Machine-learning estimates, not calculations

Calculations on a Bi2Se3(0001)/Mg3BN3(10-12) stack with estimated r2SCAN+rVV10 yield a work of separation W_sep of 1.04 J/m2.
Calculations on a VB(010)/TiTc(100) stack with estimated r2SCAN+rVV10 yield a work of separation W_sep of 8.18 J/m2.
Calculations on a Zr3AlN(001)/hexagonal NbN(10-10) stack with estimated r2SCAN+rVV10 yield a work of separation W_sep of 3.28 J/m2.
Calculations on P6222 NbSi2(0001) on Fm-3m NdSe(100) with estimated r2SCAN+rVV10 yield a work of separation W_sep of 1.92 J/m2.
Calculations on a Cu3Ge(001)/Au(100) stack with estimated r2SCAN+rVV10 yield a work of separation W_sep of 2.31 J/m2.
Calculations on a Ru(10-11)/Sb2Te2Se(0001) stack with estimated r2SCAN+rVV10 (remark: this method failed a lab check: work of separation) yield a work of separation W_sep of 2.14 J/m2.
With estimated r2SCAN+rVV10, we obtain for a BiFeO3(11-20)/CaGeN2(001) stack a work of separation W_sep of 2.62 J/m2.
With estimated r2SCAN+rVV10, we obtain for an InTe(111)/PdCu3(111) stack a work of separation W_sep of 1.77 J/m2.
Calculations on C2/m TiO(20-1) on P6222 NbSi2(10-10) with estimated r2SCAN+rVV10 yield a work of separation W_sep of 2.43 J/m2.
With estimated r2SCAN+rVV10, we obtain for a Ta6S(001)/BaCu4S3(010) stack (remark: this method failed a lab check: work of separation) a work of separation W_sep of 2.18 J/m2.
With estimated r2SCAN+rVV10, we obtain for Ru-terminated RuSi(111) with a Bi(0001) overlayer (remark: this method has passed no lab check, and failed one on pairs that react) a work of separation W_sep of 1.89 J/m2.
With estimated r2SCAN+rVV10, we obtain for Pm-3m HoTl(110) on P63mc GaN(10-10) (remark: this method failed a lab check: work of separation) a work of separation W_sep of 2.42 J/m2.